Q: What does ML-r2SCAN with HSE06 band edges give for thulium substituting for tellurium in garnet-type Ca₃Zn₃Te₂O₁₂ (in the growth that favours it most) (remark: further charges may be stable)?
A: The formation energy with Fermi level in mid gap is 4.21 eV.

Q: What does an ML model of the study of a defect (r2SCAN, against HSE06's band edges, with one trapped carrier's self-interaction removed) give for gold substituting for aluminum in rocksalt aluminum nitride (remark: further charges may be stable)?
A: The defect's formation energy in mid-gap, under the growth that favours it is 6.43 eV.

Task: estimate the ML-r2SCAN with HSE06 band edges result for iron substituting for germanium in orthorhombic Ga₂GeO₅ [Cmcm, orthorhombic] (in the growth that favours it most) (remark: further charges may be stable).
Answer: formation energy with Fermi level in mid gap 0.70 eV

Task: estimate the ML-r2SCAN with HSE06 band edges result for a selenium-on-cadmium antisite defect in tetragonal ordered Cd₀.₅Zn₀.₅Se [P4̄m2, tetragonal] (in the growth that favours it most) (remark: further charges may be stable).
Answer: formation energy with Fermi level in mid gap 1.45 eV

Q: What does ML-r2SCAN with HSE06 band edges give for interstitial H in YSb3Se6 [P21/m] (in the growth that favours it most) (remark: further charges may be stable)?
A: The formation energy with Fermi level in mid gap is 1.37 eV.

Task: estimate the ML-r2SCAN with HSE06 band edges result for Y vacancy in YAl3N4 [Cm] (in the growth that favours it most) (remark: further charges may be stable).
Answer: formation energy with Fermi level in mid gap 2.86 eV

Task: estimate the ML model of the study of a defect (r2SCAN, against HSE06's band edges, with one trapped carrier's self-interaction removed) result for carbon substituting for nitrogen in tetragonal magnesium boron nitride [P4/mmm, tetragonal] (remark: further charges may be stable).
Answer: defect's formation energy in mid-gap, under the growth that favours it 0.56 eV

Task: estimate the ML-r2SCAN with HSE06 band edges result for rhodium substituting for gallium in cubic ordered Ga₀.₂₅Al₀.₇₅As [P4̄3m, cubic] (in the growth that favours it most) (remark: further charges may be stable).
Answer: formation energy with Fermi level in mid gap 2.41 eV

Q: What does ML-r2SCAN with HSE06 band edges give for Te on Si's site in AgSiTe2 [P21/c] (in the growth that favours it most) (remark: further charges may be stable)?
A: The formation energy with Fermi level in mid gap is 1.17 eV.

Q: What does an ML model of the study of a defect (r2SCAN+rVV10, against HSE06's band edges) give for interstitial H in Hg2ZnTe3 [Cc] (remark: further charges may be stable)?
A: The defect's formation energy in mid-gap, under the growth that favours it is 1.52 eV.

Task: estimate the ML-r2SCAN with HSE06 band edges result for a nitrogen-on-carbon antisite defect in monoclinic disodium cyanamide [C2/m, monoclinic] (in the growth that favours it most) (remark: further charges may be stable).
Answer: formation energy with Fermi level in mid gap 1.93 eV

Q: What does ML-r2SCAN+rVV10 with HSE06 band edges give for interstitial arsenic in tetragonal ordered Hg₀.₅Cd₀.₅Te [P4̄m2, tetragonal] (in the growth that favours it most) (remark: further charges may be stable)?
A: The formation energy with Fermi level in mid gap is 1.77 eV.

Q: What does ML-r2SCAN+rVV10 with HSE06 band edges give for N on Se's site in BiSbSe3 [Pnma] (in the growth that favours it most) (remark: further charges may be stable)?
A: The formation energy with Fermi level in mid gap is 2.68 eV.

Task: estimate the ML-r2SCAN with HSE06 band edges result for O vacancy in Sn3O4 [Pca21] (in the growth that favours it most) (remark: further charges may be stable).
Answer: formation energy with Fermi level in mid gap 1.30 eV

Q: What does ML-r2SCAN with HSE06 band edges give for zinc substituting for aluminum in orthorhombic yttrium aluminum oxide (Y₃AlO₆) [Cmc2₁, orthorhombic] (in the growth that favours it most) (remark: further charges may be stable)?
A: The formation energy with Fermi level in mid gap is -0.41 eV.

Task: estimate the ML-r2SCAN with HSE06 band edges result for an indium-on-phosphorus antisite defect in orthorhombic calcium indium phosphide (Ca₃InP₃) [Pnma, orthorhombic] (in the growth that favours it most) (remark: further charges may be stable).
Answer: formation energy with Fermi level in mid gap 1.98 eV

Task: estimate the ML-r2SCAN+rVV10 with HSE06 band edges result for lanthanum substituting for barium in hexagonal lithium barium arsenide (LiBaAs) [P6̄m2, hexagonal] (in the growth that favours it most) (remark: further charges may be stable).
Answer: formation energy with Fermi level in mid gap -0.04 eV

Q: What does ML-r2SCAN with HSE06 band edges give for aluminum substituting for zinc in trigonal barium zincate [P3₁21, trigonal] (in the growth that favours it most) (remark: further charges may be stable)?
A: The formation energy with Fermi level in mid gap is -0.64 eV.

Task: estimate the ML-r2SCAN with HSE06 band edges result for a fluorine self-interstitial in orthorhombic barium pentafluoroaluminate [P2₁2₁2₁, orthorhombic] (in the growth that favours it most) (remark: further charges may be stable).
Answer: formation energy with Fermi level in mid gap 0.28 eV

Q: What does an ML model of the study of a defect (r2SCAN, against HSE06's band edges) give for N on O's site in Ag6GeO4(SeO4) [Pm] (remark: further charges may be stable)?
A: The defect's formation energy in mid-gap, under the growth that favours it is 4.12 eV.

Task: estimate the ML-r2SCAN with HSE06 band edges result for a niobium-on-gadolinium antisite defect in fergusonite gadolinium niobate (in the growth that favours it most) (remark: further charges may be stable).
Answer: formation energy with Fermi level in mid gap -0.34 eV

Q: What does ML-r2SCAN+rVV10 with HSE06 band edges give for an oxygen self-interstitial in monoclinic magnesium beryllium mercury oxide (Mg₂BeHgO₄) [Cc, monoclinic] (in the growth that favours it most) (remark: further charges may be stable)?
A: The formation energy with Fermi level in mid gap is 2.41 eV.

Task: estimate the ML-r2SCAN with HSE06 band edges result for lithium substituting for calcium in orthorhombic calcium bismuth tantalate [Cmc2₁, orthorhombic] (in the growth that favours it most) (remark: further charges may be stable).
Answer: formation energy with Fermi level in mid gap 0.37 eV

Q: What does ML-r2SCAN with HSE06 band edges give for a selenium-on-calcium antisite defect in orthorhombic calcium beryllium selenide (CaBe₂Se₃) [Fdd2, orthorhombic] (in the growth that favours it most) (remark: further charges may be stable)?
A: The formation energy with Fermi level in mid gap is 0.91 eV.